Estimated by a model fitted to DFT

At the ML-estimated r2SCAN+rVV10 level, hafnium dodecaboride (111) on a tantalum(111) substrate shows a separation work of 5.8 J/m².
At the ML-estimated r2SCAN+rVV10 level, PtCoO<sub>2</sub>(01-12) on a Ba<sub>2</sub>HfS<sub>4</sub>(110) substrate (remark: this method failed a lab check: work of separation) shows a separation work of 1.2 J/m².
At the ML-estimated r2SCAN+rVV10 level, triiron silicide (111) on a potassium hexachloroplatinate (110) substrate (remark: this method failed a lab check: work of separation) shows a separation work of 1.6 J/m².
At the ML-estimated r2SCAN+rVV10 level, CoSn(0001) on a BaAgP(11-20) substrate (remark: this method failed a lab check: work of separation) shows a separation work of 2.2 J/m².